Machine-learning estimates (not first-principles results)

Crystal; Symmetry; Case; Method; Remark; Result
In0.375Ga0.625As0.9375P0.0625/Hg0.6875Mg0.3125S0.6875Se0.3125 on GaSb(110); -; -; ML-HSE06 with spin–orbit coupling; this method failed a lab check; valence band step from the second layer to the first layer 0.9 eV
intermetallic LaAg4In8; I4/mmm, tetragonal; -; ML-r2SCAN; -; shear modulus μ 19 GPa
film of SbCu on a-Al2O3; -; -; ML-r2SCAN; "a learned potential made the glass; this method failed a lab check"; effective work function 4.6 eV
BeSe (110) (F-43m)/YCuS2 (100) (Pnma) stack; -; -; ML-r2SCAN+rVV10; this method failed a lab check; ideal work of separation (W_sep) 0.5 J m⁻²
strontium scandium oxide Sr3Sc4O9; Pcca, orthorhombic; -; ML-r2SCANh; -; optical permittivity ε_opt 3.9
calcium bismuth hafnium oxide CaBi2HfO6; Pnma, orthorhombic; -; ML-r2SCAN+rVV10; -; predicted band gap 3.0 eV
intermetallic PtAu; P-3m1, trigonal; neutral Pt vacancy, Pt-rich; ML-r2SCAN; -; E_f 0.6 eV
CdZnTe2 (110) contacted by TiIr3; -; -; ML-r2SCAN; -; interfacial energy 1.2 J m⁻²